Machine-learning estimates, not calculations

- HfMo<sub>2</sub> (100) on top of CaMg<sub>2</sub>As<sub>2</sub> (0001): ML-r²SCAN+rVV10 (remark: this method failed a lab check: work of separation) work of separation per unit area 2.38 J/m²
- Fm-3m LaTe(100) on Pm-3m SrTiO3(100): ML-r²SCAN+rVV10 (remark: this method failed a lab check: work of separation) work of separation per unit area 1.24 J/m²
- Mo<sub>2</sub>N (100) on top of LaRh (001): ML-r²SCAN+rVV10 work of separation per unit area 2.72 J/m²
- CoAl(110) on SrVO3(110) (cubic perovskite structure): ML-r²SCAN+rVV10 (remark: this method has passed no lab check, and failed one on pairs that react) interface separation energy 1.4 J/m²